Output of a DFT surrogate for possibly hypothetical materials:

Compound  Symmetry  Functional  Total intensity of the IR-active modes [km/mol]
Mg5NiO6  C2/m, No. 12  ML-r2SCAN and HSE06  7108
CdF7SSnY  P2_1, No. 4  ML-r2SCAN meta-GGA  3394
BaMo2O8Rb2  R-3m, No. 166  ML-r2SCAN meta-GGA  6030
Ca5CuO6  C2/m, No. 12  ML-r2SCAN and HSE06  8608
CuMg2InSe4  I-42m  ML-r2SCAN meta-GGA  1611
In2SbP  I-42d  ML-r2SCAN+rVV10 and r2SCAN  1197
AsBa2HgP  Cmc2_1, No. 36  ML-r2SCAN+rVV10 and r2SCAN  1884
YNbON2  Pmc21  ML-r2SCAN meta-GGA  10726
FeMnP2O7  C2  ML-r2SCAN+U and HSE06  8949
Co2O9P3Rh  Pmm2, No. 25  ML-r2SCAN+U and HSE06  11287
NOSe2Y3  C2/m, No. 12  ML-r2SCAN meta-GGA  6071
Dy2O7Pt2  Fd-3m, No. 227  ML-r2SCAN meta-GGA  6267
SrMnGe2Se6  C2/c  ML-r2SCAN+U and HSE06  2118
BaPr2Th3O10  Pc  ML-r2SCAN meta-GGA  16111
MgO10P2V2  Fdd2, No. 43  ML-r2SCAN+U and HSE06  16564
Ba4S3Te  Cmmm, No. 65  ML-r2SCAN+rVV10 and r2SCAN  2576
CrGaMgO4  Imma, No. 74  ML-r2SCAN+U and HSE06  4498
B6Ba7O18Ti  R-3, No. 148  ML-r2SCAN meta-GGA  28818
IrOF  P3m1  ML-r2SCAN+rVV10 and r2SCAN  1329
LuTaO4  C2/c  ML-r2SCAN meta-GGA  5778
Br2K  Pnna, No. 52  ML-r2SCAN+rVV10 and r2SCAN  214
NiO9Sn2Te3  C2, No. 5  ML-r2SCAN and HSE06  10895
Cd2GaLaS4Sc2Se4  P1, No. 1  ML-r2SCAN meta-GGA  5772
Al2Se2S  R-3m  ML-r2SCAN+rVV10 and r2SCAN  2633